# A fitted model's guesses for known or invented materials

1. C17H14NOP (space group P-1): ML-r2SCAN+rVV10 formation energy from the elements -0.05 eV per atom
2. Sr3As4Te3 (space group P2/c), neutral arsenic monovacancy (VAs), As-rich: ML-r2SCAN energy of formation 0.98 eV
3. trigonal AlPO4(10-10) deposited on tetragonal BaS3(100), coincidence cell 2: ML-r2SCAN+rVV10 with HSE06 band edges valence band offset Ev(AlPO4) − Ev(BaS3) -4.74 eV
4. C12H22N10O8 (space group C2), (13-1) surface: ML-r2SCAN+rVV10 VBM depth below vacuum 6.03 eV
5. YSc/a-Al2O3 interface: ML-r2SCAN (remark: a learned potential made the glass) unrelaxed W_sep 4.33 J m⁻²
6. Mg2As2O7 (space group P41), (101) surface, from the bulk band edges: ML-r2SCAN+U VBM depth below vacuum 8.17 eV
7. hexagonal YB2(10-10) grown on γ-AgI(111)A, coincidence cell 3: ML-r2SCAN+rVV10 (remark: this method failed a lab check) work of separation W_sep 1.49 J m⁻²
8. Ca2Cd3NiPdO9 (space group Cm): ML-r2SCAN+U shear modulus 40.4 GPa
9. Cu3Ni(OH)6Br2 (space group R-3m): ML-HSE06 estimated band-gap energy 3.40 eV
10. Na4(SO4)Se (space group P3): ML-r2SCAN formation energy from the elements -1.72 eV per atom
11. LiNbO3 (space group R-3): ML-r2SCAN optical dielectric constant calculated with r2SCAN 4.17
12. CaMoO4(001) with an Ir(001) overlayer: ML-r2SCAN+rVV10 with HSE06 band edges Schottky barrier to the conduction band 1.10 eV
13. ScPSe3S (space group P-1), (1-10) surface: ML-r2SCAN VBM depth below vacuum 6.17 eV
14. Na2Si4O9 (space group P-3c1): ML-r2SCAN+rVV10 formation energy from the elements -2.79 eV per atom
15. Hg7CdYGa15O32 (space group R3m): ML-r2SCAN+rVV10 shear modulus 51 GPa
16. TiS2 (space group P63/mmc), antisite sulfur on the titanium sublattice (STi): ML-r2SCAN+rVV10 with HSE06 band edges (remark: further charges may be stable) ε(0/-1) − Ev 0.54 eV
17. fcc Cu(111)/orthorhombic Ba2ZnAs2(010) stack: ML-r2SCAN+rVV10 with HSE06 band edges (remark: this method failed a lab check) Schottky barrier to the conduction band 0.28 eV
18. VP4/Ge(001) interface: ML-r2SCAN with HSE06 band edges (remark: this method failed a lab check) Schottky barrier to the conduction band 0.52 eV
19. rutile-type RuO2, neutral oxygen monovacancy (VO), O-rich: ML-r2SCAN+U energy of formation 3.93 eV
20. Sr2TeSe (space group R-3m), (10-14) surface: ML-r2SCAN+rVV10 VBM depth below vacuum 4.58 eV
21. KRbMg2Sb2 (space group Pm), germanium dopant on an antimony site (GeSb), in the growth that favours it most: ML-r2SCAN+rVV10 with HSE06 band edges (remark: further charges may be stable) defect formation energy at mid-gap 0.49 eV
22. Be3ZnPo4 (space group P3m1): ML-HSE06 estimated band-gap energy 1.55 eV
23. Te41In38Si21 glass: ML-r2SCAN with HSE06's shift (remark: a learned potential made the glass; this method failed a lab check) estimated Tauc bandgap Eg 0.61 eV
24. UIn3Te4 (space group R-3m): ML-r2SCAN+rVV10 formation energy from the elements -0.56 eV per atom